Predictions of a model fitted to DFT for known or invented materials (not first-principles results)

crystal & symmetry & case & functional & remark & ionization energy [eV] \\
\hline
rhombohedral HfSc3Tl3S8 (0001) surface & R-3m, No. 166 & from the bulk band edges & ML-r²SCAN+rVV10 & - & 3.93 \\
orthorhombic ZrAgBiS4 (1 1 0) surface & Imma, No. 74 & from the bulk band edges & ML-r²SCAN & - & 5.51 \\
tetragonal lithium aluminum ditelluride (LiAlTe2) & I4/mcm, No. 140 & (1 1 0) face, from the bulk band edges & ML-HSE & - & 4.88 \\
cubic Cu2Ge (2 1 0) surface & Fm-3m, No. 225 & from the bulk band edges & ML-HSE & - & 5.12 \\
rhombohedral Ni2BaP2O8 (01-15) surface & R-3, No. 148 & from the bulk band edges & ML-r²SCAN+U & - & 7.67 \\
monoclinic V3LaO9 (1 0 0) surface & C2/c, No. 15 & from the bulk band edges & ML-HSE & - & 9.10 \\
monoclinic Cs3SbF6 (0 0 1) surface & P2_1, No. 4 & from the bulk band edges & ML-HSE & - & 5.78 \\
Ba12SrO6(O2)7 & R-3 & (01-12) surface, from the bulk band edges & ML-HSE & - & 3.77 \\
α-NaFeO2-type potassium bismuth disulfide (10-14) surface & - & from the bulk band edges & ML-r²SCAN+rVV10 & - & 4.79 \\
orthorhombic tetrabromophosphonium tribromide (PBr7) & Pnma, No. 62 & (0 0 1) face, from the bulk band edges & ML-r²SCAN+rVV10 & - & 6.63 \\
orthorhombic silver selenogallate (0 1 0) surface & - & from the bulk band edges & ML-r²SCAN & - & 5.70 \\
orthorhombic strontium sulphate (SrSO4) & Pnma, No. 62 & (1 0 0) face, from the bulk band edges & ML-HSE & - & 6.83 \\
tetragonal AgSrTeF (1 0 1) surface & P4/nmm, No. 129 & from the bulk band edges & ML-HSE & - & 4.46 \\
rhombohedral PdTlF6 (11-20) surface & R-3m, No. 166 & from the bulk band edges & ML-HSE & - & 9.53 \\
orthorhombic LiNH3I (1 1 2) surface & Cmc2_1, No. 36 & from the bulk band edges & ML-HSE & - & 6.54 \\
rhombohedral Cr2PbIn2O8 (01-12) surface & R-3m, No. 166 & from the bulk band edges & ML-r²SCAN & - & 6.09 \\
monoclinic magnesium scandium sulfide (MgSc2S4) & C2/m, No. 12 & (2 0 -1) face, from the bulk band edges & ML-r²SCAN+rVV10 & - & 6.12 \\
tetragonal MgPb4S5 (1 3 0) surface & I4/m, No. 87 & from the bulk band edges & ML-r²SCAN & - & 4.47 \\
CsKPdN4O12 & P-3m1 & (10-11) surface, from the bulk band edges & ML-HSE & - & 7.38 \\
tetragonal plumbic oxide (PbO2) & P4_2/mnm, No. 136 & (1 1 0) face, from the bulk band edges & ML-r²SCAN & - & 7.89 \\
monoclinic NiCaBaO3 (1 0 0) surface & C2/m, No. 12 & from the bulk band edges & ML-r²SCAN & - & 2.75 \\
Mn2O3 & Pbcn & (310) surface, from the bulk band edges & ML-HSE & - & 6.67 \\
orthorhombic Ge3WN6 (1 3 0) surface & Cmc2_1, No. 36 & from the bulk band edges & ML-r²SCAN & - & 6.51 \\
hexagonal Pr4PSe3Cl3 (10-10) surface & P6_3mc, No. 186 & from the bulk band edges & ML-HSE & 4f levels left out & 5.63 \\